Estimated by a model fitted to DFT

monoclinic HfO2 (P21/c), B on Hf's site next to Lu on Hf's site / surrogate HSE / association energy ((B(Hf)-Lu(Hf)) (q = -3) from B(Hf) (q = -2) + Lu(Hf) (q = -1), positive if bound): -0.14 eV
4H-SiC (P63mc), F on Si's site next to Ti on C's site / ML-predicted HSE / association energy (neutral pair from neutral constituents, positive if bound): 2.96 eV